Estimates for ideal, clean interfaces

film of NiB(110) on InI(001) by surrogate r2SCAN+rVV10 (remark: this method failed a lab check: work of separation) → work of separation 1.2 J/m²
Fm-3m Cu(100) on Pm-3m LaCd(100) by surrogate r2SCAN+rVV10 → work of separation 2.5 J/m²
film of InTe(100) on HoHg(111) by surrogate r2SCAN+rVV10 → work of separation 2.1 J/m²
film of Ru5Si3(110) on TiAl3(001) by surrogate r2SCAN+rVV10 → work of separation 4.7 J/m²
film of Sn(100) on AlWO4(20-1) by surrogate r2SCAN+rVV10 (remark: this method failed a lab check: work of separation) → work of separation 0.7 J/m²
film of HoTl(110) on Hf3Si2(100) by surrogate r2SCAN+rVV10 → work of separation 2.7 J/m²
film of AlAs(100) on MgBe2N2(10-11) by surrogate r2SCAN+rVV10 → work of separation 0.9 J/m²
Fm-3m PbS(100) on F-43m VFeSb(100) by surrogate r2SCAN+rVV10 → work of separation 1.9 J/m²